1. bilayer of ThTe$_{3}$: ML-r²SCAN+rVV10 (remark: this method failed a lab check) work of separation 0.294 J/m²
2. bilayer SbNi2S2: ML-r²SCAN+rVV10 (remark: this method failed a lab check) work of separation 0.488 J/m²
3. bilayer Pb3As2Se6: ML-r²SCAN+rVV10 (remark: this method failed a lab check) work of separation 0.333 J/m²
4. bilayer of OsNbTe$_{4}$: ML-r²SCAN+rVV10 (remark: this method failed a lab check) work of separation 0.374 J/m²
5. bilayer of Mn(OH)$_{2}$: ML-r²SCAN+rVV10 (remark: this method failed a lab check) work of separation 0.568 J/m²
6. bilayer of CdBr$_{2}$: ML-r²SCAN+rVV10 (remark: this method failed a lab check) work of separation 0.185 J/m²
7. bilayer of Nb$_{2}$PdTe$_{6}$: ML-r²SCAN+rVV10 (remark: this method failed a lab check) work of separation 0.360 J/m²
8. bilayer of MnSiTe: ML-r²SCAN+rVV10 (remark: this method failed a lab check) work of separation 0.354 J/m²